## Fe2O3(01-12) [R-3c]/CuInS2(101) [I-42d] interface
ML-r2SCAN+rVV10 with HSE06 band edges results
valence offset (film less substrate): -1.49 eV

## (001)-oriented RuOsTe4 surface [P2/m, #10]
ML-r2SCAN+rVV10 results
surface energy: 1.24 J/m²

## SrSnF6 [R-3, #148]
ML-r2SCAN results
electronic permittivity by r2SCAN: 1.97

## CaCs2Si2 [R-3m, #166]
ML-r2SCAN+rVV10 results
shear modulus: 7.6 GPa

## Al(111) deposited on NaTaO3(001)
ML-r2SCAN+rVV10 with HSE06 band edges results
electron barrier: -0.05 eV

## ordered GaSb0.125P0.875 [F-43m, #216]
ML-r2SCAN results
mean linear thermal expansion at 300 K: 5.9 ppm/K

## BaSr3Ca3Te7 [R3c, #161]
ML-r2SCAN and r2SCAN+rVV10 results
static dielectric constant: 11.6

## CuSiPS [R3m, #160], carbon substituting for phosphorus
ML-HSE06 results
remark: further charges may be stable
transition level above valence band (0/-1): 0.07 eV

## yttrium carbodiimide [R-3c, #167], magnesium substituting for yttrium
ML-r2SCAN with HSE06 band edges results
remark: further charges may be stable
transition level above valence band (0/-1): 1.24 eV

## Si0.57Y0.22Ta0.11Ti0.1O1.945 glass
an ML model of a learned potential results
density: 3.59 g/cm³

## InGaSb (In content 18.75%)/InAlAs (In content 56.25%) heterojunction, pseudomorphic on InP(001)
ML-HSE06 + spin-orbit coupling results
remark: this method failed a lab check
electron barrier from the first layer into the second: -0.32 eV

## crystalline W3Tc gate on a-Al2O3, with 2 interfacial O atoms per nm²
ML-r2SCAN results
remark: a learned potential made the glass
unrelaxed work of separation: 2.08 J/m²

## La3V2Co3Cu3Si6Pt [I-4m2, #119]
ML-r2SCAN results
plasma frequency: 2.05 eV

## monolayer PtTe2/Ti(10-11)
ML-r2SCAN+rVV10 results
unrelaxed work of separation: 2.88 J/m²

## Nb2O5 glass
ML-r2SCAN results
remark: a learned potential made the glass
static dielectric constant: 24.8

## CoCr2Al20 [Fd-3m, #227]
ML-r2SCAN results
remark: without LO-TO splitting
highest zone-center phonon frequency: 436 cm⁻¹

## Pd2Si(0001) [P-62m] on BeTe(111)A [F-43m], coincidence cell 4
ML-r2SCAN+rVV10 results
remark: this method failed a lab check
work of separation: 1.45 J/m²

## Al2ZnSeS3 [P1, #1]
ML-r2SCAN results
remark: without LO-TO splitting
highest zone-center phonon frequency: 450 cm⁻¹

## interface between AuAl2 and 6H-SiC(000-1)
ML-r2SCAN with HSE06 band edges results
remark: this method failed a lab check
electron barrier: 2.07 eV

## Mg5Si2O8F2 [P21/c, #14]
ML-r2SCAN results
remark: without LO-TO splitting
highest zone-center phonon frequency: 1008 cm⁻¹

## (101)-oriented Nb4WTi2Bi surface [Pmmm, #47]
ML-r2SCAN results
work function: 3.86 eV

## Pd host with Y solute at T = 500 K
ML-r2SCAN results
free energy of segregation to grain boundaries: -0.47 eV

## Zr4Mn2Al5Si2C6 [I4/mmm, #139]
ML-PBEsol results
formation energy: -0.50 eV per atom

## (110)-oriented Pt3Sb8 surface [I41/amd, #141]
ML-r2SCAN results
surface energy: 0.65 J/m²

## α-Li2MnSnS4, tin vacancy defect
ML-HSE06 results
remark: further charges may be stable
transition level above valence band (0/-1): 2.10 eV

## (110)-oriented Ta5W2Nb2B2 surface [Cmmm, #65]
ML-r2SCAN results
work function: 4.04 eV

## thorium oxysulfide [P4/nmm, #129]
ML-r2SCAN results
mean electron effective mass: 0.46 electron masses

## V2AlC(0001) [P63/mmc]/TeO2(100) [P42/mbc] stack
ML-r2SCAN+rVV10 with HSE06 band edges results
remark: this method failed a lab check
electron barrier: 2.03 eV

## Ba2Ga2GeP2N8 [Pmn21, #31]
ML-r2SCAN+rVV10 and HSE06 results
electronic permittivity: 4.57

## monolayer Bi2Te3 on PdTe2
ML-r2SCAN+rVV10 with HSE06 band edges results
remark: this method failed a lab check
electron barrier: -0.37 eV

## Ge3Si [Pm-3m]
ML-r2SCAN results
remark: without LO-TO splitting
highest zone-center phonon frequency: 311 cm⁻¹

## AuHf2F12 [P-1, #2]
ML-r2SCAN+rVV10 and HSE06 results
static dielectric constant: 6.6